Surrogate-model predictions

We ran estimated DFT-HSE06 on Hf-site Fe complexed with Hf-site Ca in ordered Hf0.5Zr0.5O2 (space group Pc, monoclinic) (an ordered alloy) (remark: shallow levels aren't counted) and found that its transition level below conduction band (-2/-3) is 4.03 eV.
When O-site S complexed with Hf-site Cd in baddeleyite-type HfO2 is calculated with ML-DFT-HSE06, the binding energy (positive if they attract) (Cd_Hf(-2) + S_O(+4) → Cd_Hf–S_O(+2)) is 3.44 eV.